Estimates for ideal, clean interfaces

Fm-3m Pt(100) on P-4m2 AlInP2(112) [zincblende (110)] was studied in estimated r2SCAN+rVV10 (remark: this method failed a lab check: work of separation), where its work of separation per unit area equals 3.63 J m⁻².

the trigonal V$_{6}$C$_{5}$(0001)/rhombohedral PtCoO$_{2}$(0001) interface was studied in estimated r2SCAN+rVV10, where its work of separation per unit area equals 6.72 J m⁻².

the tetragonal CdSnP$_{2}$(110)/orthorhombic LaLuO$_{3}$(001) interface was studied in estimated r2SCAN+rVV10, where its work of separation per unit area equals 1.32 J m⁻².

Within estimated r2SCAN+rVV10, the tetragonal NbRu(111)/monoclinic Ni$_{3}$Sn$_{4}$(100) interface is found to have a work of separation per unit area of 4.03 J m⁻².